Neither calculated nor measured, every value below is a machine-learned model's estimate of what the named method would find. Some random noise has been added.

Checked the estimated HSE06 hybrid DFT binding energy (positive if they attract) (between neutral defects) for interstitial Fe next to interstitial H in zinc-blende CdTe (F-43m) and got about 2.25 eV.
In the estimated HSE06 hybrid DFT description of a vacancy of Se next to Ba on Zn's site in zinc-blende ZnSe (F-43m), the binding energy (positive if they attract) (between neutral defects) is 1.78 eV.
For a B(i)-F(O) pair in monoclinic HfO2 (P21/c, no. 14), we find the estimated HSE06 hybrid DFT Eb (neutral defects, positive if bound) to be -0.45 eV.
Estimated r2SCAN meta-GGA predicts the segregation energy (final minus initial energy as the dopant leaves the semiconductor interior for the best interface site) for an interface between Zr2Si (relaxed from COD 2310931) and Ge(111) containing one fluorine atom in an interstitial position (remark: an idealized interface) to be about -2.6 eV.
Note that the estimated r²SCAN+rVV10 relaxed separation work for the In(101)-on-corundum-type Al2O3(0001) interface carrying an amount of nitrogen equivalent to 1.17 ML (remark: this method failed a lab check: a work of adhesion's change between two substrates) is 1.10 J/m².
According to estimated r2SCAN meta-GGA, the segregation energy (dopant energy at the best interface site minus that inside the semiconductor) for the Te_Si substitutional defect in the interfacial region of ScGe/Si(110) (remark: an idealized interface) equals -2.41 eV.
The table lists the estimated HSE06 hybrid DFT cluster binding energy (isolated neutral vacancy and dopants minus the neutral cluster) for a cluster of one Se and one Sb substituted next to a vacancy in Si as 4.54 eV.
The estimated HSE06 hybrid DFT value of the binding energy for neutral defects (isolated defects minus complex) for a Mg–Nb defect pair (Mg_{Ge}–Nbᵢ) in Ge is 1.8 eV.
Result for Ba on Ge's site next to interstitial Ta in zinc-blende SiGe (F-43m, an ordered alloy), estimated HSE06 hybrid DFT level, complex binding energy (neutral pair from neutral constituents, > 0 is attractive): 2.5 eV.
For a system consisting of Ni(001) on SrO-terminated SrTiO3(001) with fluorine at a coverage of 0.15 ML where the two meet (remark: not checked against measurements), the estimated r2SCAN meta-GGA interfacial work of separation is 0.8 J/m².
For the interfacial work of separation (both surfaces relaxed, impurity retained by the one that binds it more strongly) for Pt(001)/RuO2(100) with 8.4 hydrogen atoms per square nanometre between film and substrate (remark: not checked against measurements), the estimated r2SCAN meta-GGA value is about 0.58 J/m².
